ML-DFT (r2SCAN) gives Mo8Mg3SrO18 in P63/mmc, #194 an isotopically pure average lattice thermal conductivity at 300 K (r2SCAN, BTE) of 4.8 W m-1 K-1.
ML-hybrid DFT (HSE06) predicts that N at the O position (N_{O}) in SrO in Fm-3m, #225 (remark: further charges may be stable) has a (0/+) thermodynamic transition level above the valence band edge of 1.08 eV.
ML-DFT (r2SCAN) predicts that the (010) surface of Ag2Te3O8 in P21/c has a VBM depth below vacuum of 5.82 eV.
an ML model of a learned potential predicts that amorphous Se63Te23As14 has a ρ_mass of 4.63 g/cm3.
ML-DFT (r2SCAN) predicts that GaIr2Ca3 in P4/mmm, #123 has a plasma frequency ωp of 5.32 eV.
ML-DFT (r2SCAN) predicts that Pb2NaS3 (101) in Immm, #71 has an E_vac − EF of 4.84 eV.
ML-r2SCAN+rVV10 gives monolayer Bi2Te3 on a Sb(0001) electrode an unrelaxed work of separation W_sep of 0.29 J/m^2.
ML-DFT (r2SCAN) predicts that LuSi/GaN(10-10) has a specific interface energy γi of 0.72 J/m^2.
ML-r2SCAN with HSE06 band edges predicts that a Ge-site vacancy (V_{Ge}) in MgGe2O3 in Pnma, #62 (remark: further charges may be stable) has a (−/0) thermodynamic transition level above the valence band edge of 0.21 eV.
ML-DFT (r2SCAN) gives SrCsF3 (12-32) in R3c, #161 a surface energy per unit area of 0.49 J/m^2.
ML-r2SCAN+rVV10 with HSE06 band edges gives Bi2SiO5(100) (Cmc21) on a CdS(0001)A (P63mc) substrate a valence band offset (Bi2SiO5 relative to CdS) of -1.23 eV.
ML-r2SCAN+rVV10 gives HgCuTl2Br6 in C2/m, #12 an effective mass of electrons of 6.5 m_0.
ML-DFT (r2SCAN) predicts that Nb3Zr on amorphous HfSiO4 (remark: a learned potential made the glass) has an unrelaxed work of separation of 2.31 J/m^2.
ML-DFT (r2SCAN) predicts that a dilute Al solute in Ba in P63/mmc has an enthalpy of dissolution of the solute from its elemental form of 0.06 eV.
ML-DFT (r2SCAN) gives Ru2B3/GaSb(001) a specific interface energy γi of 1.12 J/m^2.
ML-r2SCAN with HSE06 band edges predicts that Sc3In/GaN(10-10) (remark: this method failed a lab check) has a ΦBn of 0.68 eV.